Rough figures, taken from calculations and perturbed at random

Calculations on Al on In's site next to Si on In's site in bixbyite In2O3 with approximate HSE06 yield a complex binding energy for total charge +1 of 0.09 eV.
With approximate r2SCAN, we obtain for Pt(i) in the +2 charge state in Al2O3 (θ-phase) an energy barrier for diffusion (excluding formation) (along [0 1 0]) of 0.95 eV.
Calculations on Si on the As sublattice adjacent to a vacancy left by a missing As atom in cubic BAs with approximate HSE06 (remark: Si_As–v_As(+1) can rearrange into a lower defect; Si_As–v_As(0) can rearrange into a lower defect; at or just beyond a band edge in HSE06) yield a thermodynamic +1/0 level above the valence band of 0.17 eV.
With approximate HSE06, we obtain for the nearest-neighbour configuration of W on the Hf sublattice and an interstitial O atom in m-HfO2 a binding energy (attraction positive) for W_Hf(+2) + O_i(+1) → W_Hf–O_i(+3) of -0.41 eV.
With approximate HSE06, we obtain for the nearest-neighbour pair of a single Zr atom replacing Al and the B_Al substitutional defect in wurtzite AlN (P63mc) (remark: some electrons of B_Al–Zr_Al(-2) may be the host's own) a (-1/-2) level measured from the valence band maximum of 5.56 eV.
With approximate r2SCAN, we obtain for Zn on interstitial sites, q = +2 in Si2N2O (orthorhombic) an energy barrier for diffusion (excluding formation) (along [0 0 1]) of 1 eV.
Calculations on S occupying one Si site and substitutional Te on the Si site side by side in diamond cubic Si (Fd-3m) with approximate HSE06 yield a binding energy of the neutral pair of 1.84 eV.
Calculations on F substituting for O next to substitutional Zr on the Y site in bixbyite Y2O3 with approximate HSE06 yield a binding energy (positive if they attract) (Fermi level at the host's own trapped hole's level) of -0.33 eV.
With approximate HSE06, we obtain for the 1NN complex of the Ga-on-Sb substitution with Si substituting for Sb in zinc-blende GaSb (F-43m) (remark: Ga_Sb(-1) may not be converged) a fixed-charge binding energy (q = -2) of -0.41 eV.
With approximate HSE06, we obtain for Zn migration by the interstitial mechanism in Ge (Fd-3m) (diamond-cubic, charge +2) a long-range migration barrier (in all three dimensions) of 0.12 eV.
With approximate HSE06, we obtain for the +1 state of the Ru interstitial in SnO (P4/nmm) (tetragonal, unpaired electrons: 1) (remark: The search reached its limit of time before it had tried every likely hop, so a lower path is likelier than usual) a migration barrier (within the (0 0 1) plane) of 0.89 eV.
Calculations on Zn replacing a Sn atom paired with a H atom at an interstitial site in rutile SnO2 (P42/mnm) with approximate HSE06 yield a Fermi-level-dependent binding energy at mid-gap of 1.37 eV.
With approximate HSE06, we obtain for In_int in charge state +1 in wurtzite BeO a migration barrier (in all three dimensions) of 1.6 eV.
With approximate HSE06, we obtain for the Ge_Si-S_C complex in 4H-SiC a neutral-state association energy of -0.32 eV.
With approximate HSE06, we obtain for Mn on Ga's site next to interstitial Li in hexagonal GaN a binding energy for all-neutral constituents of 2.45 eV.
Calculations on a C atom occupying a S site next to substitutional Se on the S sublattice in bulk 2H-MoS2 with approximate HSE06 (remark: C_S–Se_S(-1) has its parts in two layers; C_S–Se_S(-2) has its parts in two layers) yield a transition level for -1/-2 relative to the VBM of 1 eV.